Task: estimate the ML-r²SCAN result for ErAl3Co2 in P-6m2, hexagonal.
Answer: formation energy per atom -0.4 eV atom⁻¹

Task: estimate the ML-HSE06 result for Y3AsTe3 in P6_3/m, hexagonal.
Answer: formation energy per atom -1.6 eV atom⁻¹

Task: estimate the ML-r2SCAN+rVV10 result for HgSnBr6 in R-3, rhombohedral.
Answer: formation energy per atom -0.6 eV atom⁻¹

Task: estimate the ML-r²SCAN result for TlV8Se14S2 in P2/m.
Answer: formation energy per atom -0.9 eV atom⁻¹